Estimates for ideal, clean interfaces

monoclinic Co₂Al₉(001)/tetragonal Sr₂ZnN₂(001) stack | surrogate r2SCAN+rVV10 (remark: this method failed a lab check: work of separation) | work of separation 1.93 J/m2
P6222 NbGe2(0001) on P-31c Ti6O(0001) | surrogate r2SCAN+rVV10 | work of separation 4.74 J/m2
hexagonal Tm(0001)/orthorhombic PtGe₂(101) stack | surrogate r2SCAN+rVV10 | work of separation 3.61 J/m2
hexagonal Pt₂Ge(10-11)/cubic BaSe(100) stack | surrogate r2SCAN+rVV10 (remark: this method failed a lab check: work of separation) | work of separation 1.18 J/m2
L12 NbIr₃(111)/α-Ta(111) stack | surrogate r2SCAN+rVV10 | work of separation 4.87 J/m2
Sn(100)/MgF₂(100) stack | surrogate r2SCAN+rVV10 (remark: this method failed a lab check: a work of adhesion's change between two substrates) | work of separation 0.27 J/m2
fcc Pt(111)/hexagonal perovskite Ba₅Ta₄O₁₅(0001) stack | surrogate r2SCAN+rVV10 (remark: this method failed a lab check: work of separation) | work of separation 0.71 J/m2
cubic CoSi₂(110)/hexagonal InN(10-10) stack | surrogate r2SCAN+rVV10 (remark: this method failed a lab check: work of separation) | work of separation 2.23 J/m2
P-4m2 InGaSb2(100) [zincblende (110)] on P2/c InNbO4(110) | surrogate r2SCAN+rVV10 | work of separation 0.8 J/m2
orthorhombic CoGe₂(201)/hexagonal Zr₅Si₃(10-10) stack | surrogate r2SCAN+rVV10 | work of separation 3.48 J/m2
monoclinic TiO(20-1)/hexagonal LiPd(0001) stack | surrogate r2SCAN+rVV10 | work of separation 2.95 J/m2
tetragonal MoSi₂(001)/half-Heusler LiZnN(100) stack | surrogate r2SCAN+rVV10 (remark: this method failed a lab check: work of separation) | work of separation 1.64 J/m2